Machine-learning estimates, not calculations

beta-Ga2O3 [C2/m], In replacing Ga complexed with La replacing Ga (In_Ga–La_Ga); surrogate HSE06 (remark: shallow levels aren't counted); E_CBM - E(+/0): 3.61 eV
alpha-Al2O3 [R-3c], Sn replacing Al complexed with a vacant O site (Sn_Al–Va_O); ML-predicted HSE06 (remark: shallow levels aren't counted); E_CBM - E(2−/3−): 0.35 eV
monoclinic HfO2 [P21/c], Ca replacing Hf complexed with Li replacing Hf (Ca_Hf–Li_Hf); ML-predicted HSE06 (remark: shallow levels aren't counted); E_CBM - E(0/−): 4.65 eV